Output of a DFT surrogate for known or invented materials (not first-principles results):

We ran ML-r²SCAN+rVV10 with HSE06 band edges on a trigonal MgI₂(0001)/scheelite-type SrZnF₄(001) stack and found that its valence band step from SrZnF₄ to MgI₂ is 3.23 eV. When Pnma YScO3(100) on I4/mmm Sr3Ti2O7(001) is calculated with ML-r²SCAN+rVV10 with HSE06 band edges, the valence band step from Sr₃Ti₂O₇ to YScO₃ is -0.51 eV. When Pnma TaVO5(100) on Pnma YAlO3(001) is calculated with ML-r²SCAN+rVV10 with HSE06 band edges, the valence band step from YAlO₃ to TaVO₅ is -0.81 eV. When a tetragonal CuAlSe₂(103)/tetragonal GeO₂(100) stack is calculated with ML-r²SCAN+rVV10 with HSE06 band edges, the valence band step from GeO₂ to CuAlSe₂ is 3.25 eV. When a trigonal AgScSe₂(101̄0)/hexagonal InN(112̄0) stack, lattice match 3 is calculated with ML-r²SCAN+rVV10 with HSE06 band edges, the valence band step from InN to AgScSe₂ is 1.04 eV. When Fm-3m LiBr(100) on I4/mcm RbN3(101), fit 2 is calculated with ML-r²SCAN+rVV10 with HSE06 band edges, the valence band step from RbN₃ to LiBr is -0.20 eV. When P2/c GdTaO4(010) on R-3m NaErS2(0001) is calculated with ML-r²SCAN+rVV10 with HSE06 band edges (remark: 4f levels left out), the valence band step from NaErS₂ to GdTaO₄ is -4.39 eV. When a SiC(110) [F4̄3m]/cubic RbBr(110) stack is calculated with ML-r²SCAN+rVV10 with HSE06 band edges, the valence band step from RbBr to SiC is 1.93 eV. We ran ML-r²SCAN+rVV10 with HSE06 band edges on a polar orthorhombic ZrO₂(110)/cubic SrSe(100) stack and found that its valence band step from SrSe to ZrO₂ is -2.29 eV. When a trigonal Pr₂O₂S(0001)/half-Heusler YNiSb(110) stack is calculated with ML-r²SCAN+rVV10 with HSE06 band edges (remark: 4f levels left out), the valence band step from YNiSb to Pr₂O₂S is -2.79 eV. When a cubic Ge(100)/cubic InP(110) stack is calculated with ML-r²SCAN+rVV10 with HSE06 band edges, the valence band step from InP to Ge is 0.99 eV. When an orthorhombic ThSe₂(101)/cubic GaAs(110) stack is calculated with ML-r²SCAN+rVV10 with HSE06 band edges, the valence band step from GaAs to ThSe₂ is -0.66 eV. When a hexagonal WSe₂(0001)/stannite-type Cu₂CdGeTe₄(001) stack is calculated with ML-r²SCAN+rVV10 with HSE06 band edges, the valence band step from Cu₂CdGeTe₄ to WSe₂ is -0.58 eV. We ran ML-r²SCAN+rVV10 with HSE06 band edges on P42/mnm MnF2(100) on Cmce Bi2TeO6(010) and found that its valence band step from Bi₂TeO₆ to MnF₂ is 0.70 eV. We ran ML-r²SCAN+rVV10 with HSE06 band edges on I-4 Cu2ZnGeTe4(001) on C2221 Y3TaO7(110) and found that its valence band step from Y₃TaO₇ to Cu₂ZnGeTe₄ is 3.12 eV. When a monoclinic As₂Te₃(001)/orthorhombic SiS₂(010) stack is calculated with ML-r²SCAN+rVV10 with HSE06 band edges, the valence band step from SiS₂ to As₂Te₃ is 2.17 eV. We ran ML-r²SCAN+rVV10 with HSE06 band edges on a tetragonal BaO₂(001)/rhombohedral InSe(0001) stack and found that its valence band step from InSe to BaO₂ is -0.05 eV. When an orthorhombic YFeO₃(001)/tetragonal CuInSe₂(110) stack is calculated with ML-r²SCAN+rVV10 with HSE06 band edges, the valence band step from CuInSe₂ to YFeO₃ is -1.75 eV. We ran ML-r²SCAN+rVV10 with HSE06 band edges on a tetragonal MgF₂(100)/cubic antiperovskite K₃OI(100) stack and found that its valence band step from K₃OI to MgF₂ is -5.58 eV. When an orthorhombic ScAlN₂(110) [wurtzite (10-10)]/rhombohedral KLaTe₂(112̄0) stack, lattice match 2 is calculated with ML-r²SCAN+rVV10 with HSE06 band edges, the valence band step from KLaTe₂ to ScAlN₂ is -1.09 eV. When a monoclinic YNbO₄(010)/bixbyite Lu₂O₃(110) stack is calculated with ML-r²SCAN+rVV10 with HSE06 band edges, the valence band step from Lu₂O₃ to YNbO₄ is -0.86 eV. When an orthorhombic Sr₂Si(001)/cubic CsF(100) stack is calculated with ML-r²SCAN+rVV10 with HSE06 band edges, the valence band step from CsF to Sr₂Si is 6.30 eV. We ran ML-r²SCAN+rVV10 with HSE06 band edges on a hexagonal PrBr₃(101̄0)/tetragonal CuInSe₂(110) stack (remark: 4f levels left out) and found that its valence band step from CuInSe₂ to PrBr₃ is -2.23 eV. We ran ML-r²SCAN+rVV10 with HSE06 band edges on a monoclinic MgV₂O₆(001)/hexagonal ZnO(101̄0) stack and found that its valence band step from ZnO to MgV₂O₆ is -1.00 eV. When an antifluorite Na₂O(110)/cubic InP(100) stack, lattice match 2 is calculated with ML-r²SCAN+rVV10 with HSE06 band edges, the valence band step from InP to Na₂O is -1.58 eV. When P63/mmc MoTe2(0001) on F-43m GaAs(110) is calculated with ML-r²SCAN+rVV10 with HSE06 band edges, the valence band step from GaAs to MoTe₂ is 0.02 eV. When a trigonal MgBe₂N₂(101̄1)/tetragonal AlGaAs₂(100) [zincblende (110)] stack is calculated with ML-r²SCAN+rVV10 with HSE06 band edges, the valence band step from AlGaAs₂ to MgBe₂N₂ is -0.67 eV. When a hexagonal MoTe₂(0001)/mullite-type Bi₂Al₄O₉(100) stack is calculated with ML-r²SCAN+rVV10 with HSE06 band edges, the valence band step from Bi₂Al₄O₉ to MoTe₂ is 0.65 eV. We ran ML-r²SCAN+rVV10 with HSE06 band edges on C2/c Y2SiO5(20-1) on P213 RuSi(110) and found that its valence band step from RuSi to Y₂SiO₅ is -3.82 eV. When Fm-3m SrSe(100) on P41212 SiO2(100) is calculated with ML-r²SCAN+rVV10 with HSE06 band edges, the valence band step from SiO₂ to SrSe is 2.97 eV. We ran ML-r²SCAN+rVV10 with HSE06 band edges on a monoclinic Bi₂Se₃O₁₀(100)/monoclinic ZrSe₃(001) stack and found that its valence band step from ZrSe₃ to Bi₂Se₃O₁₀ is -3.08 eV. We ran ML-r²SCAN+rVV10 with HSE06 band edges on a cubic SrTiO₃(110)/β-SiB₃(010) stack and found that its valence band step from SiB₃ to SrTiO₃ is -2.19 eV.